Formula, Space group, Theory, Electron mass (in the ab plane) [m_e]
Ba2HgTe2F2, P-4m2, ML-r2SCAN+rVV10, 0.240
Ba3SrMo2O9, P-3m1, ML-r2SCAN+U, 1.31
Fr3Ni2F7, I4/mmm, ML-r2SCAN+U, 3.5
Li2BaF6, P42/mnm, ML-r2SCAN+U, 12.2
CsLi2BaBr5, P4/mmm, ML-r2SCAN+rVV10, 0.51
Ra8Zr3Sb4O24, I4/mmm, ML-DFT (r2SCAN), 0.43
SrLaNdFeS5, I4/mcm, ML-DFT (r2SCAN), 5.6
Sr2PdWO6, I4/m, ML-DFT (r2SCAN), 1.40
Fr3NaMg2Cl8, P-3m1, ML-r2SCAN+U+rVV10, 0.39
Ac3Nb2N5S2, I4/mmm, ML-DFT (r2SCAN), 0.157
ZrPoO4, I41/amd, ML-DFT (r2SCAN), 0.52
Rb2SiCl5F, I4mm, ML-r2SCAN+rVV10, 0.53
CsNaTe, P4/nmm, ML-r2SCAN+rVV10, 0.264
Ga4SnSb2S, I-42m, ML-r2SCAN+rVV10, 0.058
NbNH2, I-4, ML-DFT (r2SCAN), 0.61
SrBi2GeO6, R3, ML-DFT (r2SCAN), 1.22
Mg2CdCl6, P-31m, ML-r2SCAN+rVV10, 0.44
InAlVF6, P312, ML-r2SCAN+U, 0.82
RaCuHf2O6, I4/mmm, ML-DFT (r2SCAN), 3.9
FrNbP2O8, P-3, ML-DFT (r2SCAN), 1.81
Al3CrO6, R3, ML-r2SCAN+U, 10.5
CsGdSe4, P4/nbm, ML-r2SCAN+rVV10, 0.43
RbZnBe3F9, P-6c2, ML-DFT (r2SCAN), 0.67
RaIrF6, R-3m, ML-DFT (r2SCAN), 21.0